Learned estimates of DFT results for real and hypothetical materials:

Q: What does ML-r2SCAN+rVV10 give for monoclinic In₂CaI₈ (C2/m)?
A: The E_CB2 − E_CB1 is 0.58 eV.

Q: What does ML-r2SCAN+rVV10 give for monoclinic Ca₈As₅At (C2/m)?
A: The E_CB2 − E_CB1 is 0.13 eV.

Task: estimate the ML-r2SCAN+rVV10 result for Al2In4Te9 (P-62c).
Answer: E_CB2 − E_CB1 0.03 eV

Task: estimate the ML-r2SCAN+rVV10 result for orthorhombic GaK₂P₂ (Cmcm).
Answer: E_CB2 − E_CB1 0.19 eV

Q: What does ML-r2SCAN+rVV10 give for monoclinic PuPdCl₆ (C2/m)?
A: The E_CB2 − E_CB1 is 0.27 eV.

Q: What does ML-r2SCAN+rVV10 give for triclinic C₁₂H₂₄ZnCl₆Bi₄O₂ (P1̄)?
A: The E_CB2 − E_CB1 is 0.04 eV.

Task: estimate the ML-r2SCAN+rVV10 result for orthorhombic ScPoCl (Pmmn).
Answer: E_CB2 − E_CB1 0.09 eV

Q: What does ML-r2SCAN+rVV10 give for monoclinic DyK₃As₂Se₈ (C2/c)?
A: The E_CB2 − E_CB1 is 0.29 eV.